ML estimates for possibly hypothetical materials

formula, symmetry, theory, remark, result
V3Ru2In, P4/mmm, ML-r²SCAN, -, CIELAB lightness L* 81.3
a-W50Ir28Al22, -, ML-r²SCAN, a learned potential made the glass, average coordination number 12.2
YAu5Ga2, Immm, ML-r²SCAN, -, LSPR quality factor −ε′/ε″ (λ = 633 nm) 0.68
CaScZrIr2, I-4m2, ML-r²SCAN, -, αs (opaque sample) 50.2 %